Please note that all values here are machine-learned estimates of the indicated method's results, not actual calculations or measurements. Some random noise has been added.

For the HfH2/Si (111) interface with the zirconium interstitial (remark: an idealized interface), the energy of segregation (dopant at the optimal interface site minus dopant in the semiconductor) at the ML-predicted r2SCAN level of theory is -2.7 eV.
Applied to the K (110)/MoC (10-11) boundary decorated with 1.1e15 carbon atoms per square centimetre (remark: not checked against measurements), ML-predicted r2SCAN gives the film-substrate work of separation (including relaxation, with the impurity remaining on the surface where it is more stable) as 0.88 J m⁻².
For a system consisting of Al-terminated V2AlC (0001) coated with Co (0001), with nitrogen at 6.0 atoms per nm² at the boundary (remark: this method has passed no lab check, and failed one on pairs that react), the ML-predicted r²SCAN+rVV10 interfacial work of separation is 3.0 J m⁻².
Next is an extra sulfur atom between lattice sites at the boundary between Si (100) and a film of NbN (remark: an idealized interface), where ML-predicted r2SCAN puts the dopant segregation energy at -2.34 eV.
According to ML-predicted r2SCAN, the interfacial segregation energy (energy at the preferred interface site, taking the semiconductor interior as zero) for one manganese atom in an interstitial position at the boundary between Si (110) and a film of V (remark: an idealized interface) equals -3.41 eV.
Using ML-predicted HSE06, we find that the binding energy of the complex (neutral defects, energy released on pairing) for a defect pair of Ge on the Ga site and Ta on the Ga site in wurtzite GaN (P6$_3$mc, hexagonal) is 0.6 eV.
We report the ML-predicted r²SCAN+rVV10 relaxed work of adhesion for Co (0001) on Ti-terminated PbTiO3 (100) with 1/2 ML of silicon trapped beneath the film (remark: this method failed a lab check: a work of adhesion's change between two substrates) as 1.4 J m⁻².
ML-predicted HSE06 predicts the trapping energy (energy released when the neutral cluster binds one more neutral interstitial) for the defect in diamond cubic Si (Fd-3m) made by adding an interstitial tungsten atom to a vacancy with one Sb on neighbouring lattice sites to be 2.8 eV.
Method: ML-predicted r2SCAN; property: bulk-to-interface segregation energy; structure: an extra aluminum atom between lattice sites at the interface that Ge (110) forms with TaAl3 (remark: an idealized interface); value: -1.4 eV.
Within the ML-predicted HSE06 approximation, the trapping energy (energy released when the neutral cluster binds one more neutral interstitial) for the Li_i defect held at the S2V complex in Ge takes the value 2.20 eV.
Within the ML-predicted HSE06 approximation, the vacancy-dopant cluster binding energy (amount by which the neutral cluster lies below all its isolated neutral parts) for the STe3V complex in diamond-cubic Ge (Fd3̄m) takes the value 9.1 eV.
Within ML-predicted r2SCAN, the interfacial segregation energy (energy at the preferred interface site, taking the semiconductor interior as zero) for lithium at an interstitial site at the a-Ta0.8B0.2O2.3/Si3Ge (001) interface (remark: an idealized interface; a learned potential made the glass) comes to -2.95 eV.
For a single lithium interstitial bound to a vacant site bordered by four Al in substitutional positions in α-Ge, we find the ML-predicted HSE06 capture energy (drop in energy on adding one neutral interstitial to the neutral cluster) to be about 1.1 eV.
